Surrogate-model predictions

{"formula": "alpha-quartz SiO2", "sg": "P3221", "case": "Hf on Si's site next to interstitial N", "xc": "ML-HSE06", "binding energy of the neutral pair [eV]": 0.42}
{"formula": "HfZrO4", "sg": "Pc", "case": "W on Hf's site next to a vacancy of Hf, an ordered alloy", "xc": "estimated HSE06", "remark": "shallow levels aren't counted", "location of ε(+2/+1) above the valence band edge [eV]": 1.04}
{"formula": "hexagonal gallium(III) nitride", "case": "As dopant on a Ga site paired with an interstitial vanadium atom", "xc": "ML-estimated HSE06", "binding energy Eb for p-type limit, EF = Ev (energy released on pairing) [eV]": -2.29}
{"formula": "HfO2", "case": "diffusing Cr interstitials in the +2 charge state, polar orthorhombic", "xc": "estimated r2SCAN", "energy barrier for diffusion (excluding formation) [eV]": 2.78}
{"formula": "monoclinic ZrO2", "case": "W on Zr's site next to interstitial H", "xc": "ML-predicted HSE06", "reaction energy gain for W_Zr(+2) + H_i(+1) → W_Zr–H_i(+3) [eV]": -0.12}
{"formula": "wurtzite AlN", "case": "1NN complex of one O atom in place of a host N atom with substitutional Mn on the Al site", "xc": "ML-estimated HSE06", "remark": "shallow levels aren't counted", "E(0/-1) − E_VBM [eV]": 5.43}
{"formula": "alpha-CaF2", "case": "Be at a Ca site next to a V_F vacancy", "xc": "ML-estimated HSE06", "remark": "shallow levels aren't counted", "thermodynamic charge transition level (0/-1) from the valence band [eV]": 8.07}
{"formula": "4H-SiC", "case": "Fe-on-Si substitution and O at an interstitial site on neighbouring sites", "xc": "ML-estimated HSE06", "remark": "shallow levels aren't counted", "energy of the +1/0 transition above the valence band top [eV]": 0.4}
{"formula": "α-Al2O3", "sg": "R-3c", "case": "complex of a Sn atom occupying an Al site and a F_i interstitial", "xc": "surrogate HSE06", "fixed-charge binding energy (q = 0) [eV]": 0.79}
{"formula": "B1 MgO", "case": "Ba substituting for Mg and Na at an interstitial site side by side", "xc": "ML-HSE06", "binding energy (attraction positive) for Ba_Mg(0) + Na_i(+1) → Ba_Mg–Na_i(+1) [eV]": 0.06}
{"formula": "BN", "sg": "P63/mmc", "case": "0 state of Se_N + V_N complex, hexagonal", "xc": "ML-estimated r2SCAN", "hopping barrier for long-range diffusion [eV]": 5.83}
{"formula": "diamond cubic Si", "sg": "Fd-3m", "case": "H at an interstitial site adjacent to the F_i defect", "xc": "estimated HSE06", "binding energy with the Fermi level at mid-gap [eV]": 1.12}